Source of all values: a machine-learned model estimating the named method's output, not calculations or measurements. Some random noise has been added.

The ML-estimated HSE06 neutral-state binding energy for interstitial Na and substitutional Bi on the Ge site side by side in rutile GeO2 is 0.2 eV.
In the ML-estimated HSE06 description of one Te atom in place of a host S atom adjacent to an empty W lattice site in WS2 (P63/mmc) (remark: all defects neutral), the defect-defect binding energy is 1.17 eV.
The ML-estimated HSE06 data give the defect-defect binding energy for the nearest-neighbour configuration of the P-on-O substitution and the Nb_i defect in anatase TiO2 (remark: all defects neutral) as 2.6 eV.
The entry for SiC (P63mc) with the Ta_i defect sitting right next to one Ru atom in an interstitial position records the ML-estimated HSE06 complex binding energy (sum of the two neutral formation energies minus that of the neutral pair) as about 2.4 eV.
[ML-estimated HSE06] The neutral-pair binding energy (positive when the pair is more stable than its separate neutral parts) for one Au atom in an interstitial position paired with substitutional N on the O site at nearest-neighbour distance in litharge-type SnO is 0.57 eV.
ML-estimated HSE06 puts the defect-defect binding energy for a single Zr interstitial captured by the V_As defect in AlAs (remark: all defects neutral) at about 2.5 eV.
Evaluating the binding energy (cost of moving the two defects far apart, all species neutral) for an extra Nb atom between lattice sites in the first coordination shell of Ag occupying one Al site in AlN with ML-estimated HSE06 gives 6.5 eV.
Checked the ML-estimated HSE06 pair binding energy (neutral charge states, negative if unbound) for a pair of adjacent defects in 3C-SiC comprising the Ba_Si substitutional defect and the N_i defect and got 1.7 eV.
ML-estimated HSE06 pairwise binding energy for the Ni interstitial immediately neighbouring one Fe atom in place of a host Ce atom in fluorite CeO2 (remark: all defects neutral): about 3.3 eV.
